Machine-learning estimates, not calculations

ML-estimated HSE gives a pair made of the manganese interstitial and substitutional carbon on the magnesium site in MgO (magnesium oxide) in Fm-3m (remark: shallow levels aren't counted) a transition level ε(+3/+4) measured from the VBM of 1.77 eV.